Machine-learning estimates, not calculations

With ML-predicted HSE06, we obtain for Ge on Hf's site next to interstitial N in HfZrO4 (Pc) (an ordered alloy) (remark: shallow levels aren't counted) a trap level E_t − E_v (2+/+) of 2.06 eV.
Calculations on F(C)–Al(C) in 4H-silicon carbide with ML-estimated HSE06 (remark: shallow levels aren't counted) yield a trap level E_t − E_v (0/−) of 3.06 eV.
Calculations on Cᵢ–Sr(Ga) in beta-gallium oxide with ML-predicted HSE06 yield an E_b (energy cost of separating the pair) for (Sr(Ga)–Cᵢ)⁺ formed from Sr(Ga)⁻ + Cᵢ²⁺ of 1.12 eV.
With surrogate HSE06, we obtain for Te(Se)–Li(Zn) in zinc selenide (ZnSe) an E_b (energy cost of separating the pair) for neutral defects of 0.25 eV.
Calculations on Oᵢ–Mg(Ge) in alpha-quartz germanium dioxide with ML-predicted HSE06 (remark: shallow levels aren't counted) yield a trap level E_t − E_v (+/0) of 1.59 eV.
Calculations on W diffusing interstitially in indium phosphide (InP) (charge state +2) with estimated r²SCAN yield a migration barrier of 1.38 eV.
With ML-HSE06, we obtain for Sn diffusing interstitially in rhombohedral yttrium oxyfluoride (charge state 0) a migration barrier of 1.33 eV.
With estimated HSE06, we obtain for Fe on Ti's site next to interstitial N in rutile TiO2 (P42/mnm) an E_b (energy cost of separating the pair) for (Fe(Ti)–Nᵢ)³⁺ formed from Fe(Ti)⁺ + Nᵢ²⁺ of 0.33 eV.
With surrogate r²SCAN, we obtain for Be diffusing interstitially in bulk 2H-tungsten disulfide (charge state +2) a migration barrier of 0.6 eV.
Calculations on Fᵢ–In(Si) in disilicon dinitride oxide (Si₂N₂O) (Cmc2₁) with ML-predicted HSE06 yield an E_b (energy cost of separating the pair) for (In(Si)–Fᵢ)⁴⁻ formed from In(Si)⁻ + Fᵢ³⁻ of -0.76 eV.
With ML-HSE06, we obtain for H diffusing interstitially in ordered zinc-blende In₀.₅Ga₀.₅As (charge state -1) a migration barrier of 0.75 eV.
Calculations on Vac(Ga)–Na(Ga) in gallium nitride (GaN) with estimated HSE06 yield an E_b (energy cost of separating the pair) for (Na(Ga)–Vac(Ga))⁰ formed from Na(Ga)⁻ + Vac(Ga)⁺ of 2.34 eV.
With surrogate HSE06, we obtain for Be on C's site next to Cl on C's site in C (Fd-3m) an E_b (energy cost of separating the pair) for (Be(C)–Cl(C))⁰ formed from Be(C)²⁻ + Cl(C)²⁺ of 5.72 eV.
With ML-HSE06, we obtain for S on O's site next to interstitial Fe in wurtzite BeO (P63mc) an E_b (energy cost of separating the pair) for (S(O)–Feᵢ)⁰ formed from S(O)⁰ + Feᵢ⁰ of 0.6 eV.
With ML-HSE06, we obtain for Zn(Sr)–Al(Ti) in tetragonal strontium titanate an E_b (energy cost of separating the pair) for neutral defects of 0.18 eV.
With ML-predicted r²SCAN, we obtain for Br diffusing interstitially in gallium antimonide (GaSb) (charge state -1) a migration barrier of 0.98 eV.
With ML-HSE06, we obtain for Nᵢ–Clᵢ in monoclinic zirconia an E_b (energy cost of separating the pair) for Fermi energy at mid-gap of 1.05 eV.
Calculations on Naᵢ–Nb(B) in boron nitride (BN) (F4̄3m) with ML-estimated HSE06 yield an E_b (energy cost of separating the pair) for (Nb(B)–Naᵢ)³⁺ formed from Nb(B)²⁺ + Naᵢ⁺ of -0.93 eV.
With estimated HSE06, we obtain for Liᵢ–Zn(Al) in alpha-alumina (R3̄c) (remark: shallow levels aren't counted) a trap level E_t − E_v (+/0) of 0.59 eV.
With estimated r²SCAN, we obtain for the Si–vacancy pair moving on the Ga sublattice in gallium phosphide (GaP) (charge state -2) a migration barrier of 2.53 eV.
With estimated HSE06, we obtain for Ag on Al's site next to Cl on O's site in rhombohedral LaAlO3 (R-3c) an E_b (energy cost of separating the pair) for neutral defects of 5.2 eV.
With ML-estimated HSE06, we obtain for P on W's site next to Zr on W's site in 2H-WSe2 (P63/mmc) an E_b (energy cost of separating the pair) for Fermi energy at mid-gap of 0.14 eV.
Calculations on P on Ge's site next to Zn on Ge's site in diamond-cubic Ge (Fd-3m) with ML-HSE06 yield an E_b (energy cost of separating the pair) for neutral defects of 1.65 eV.
With estimated HSE06, we obtain for O on Ge's site next to interstitial Ni in zinc-blende SiGe (F-43m) (an ordered alloy) an E_b (energy cost of separating the pair) for Fermi energy at the conduction band edge of 1.25 eV.